Crystal  Space group  Theory  Atomic volume [Å^3/atom]
palladium bismuth antimonide (Pd3Bi2Sb2)  C2/m, #12  ML-r2SCAN meta-GGA  23.2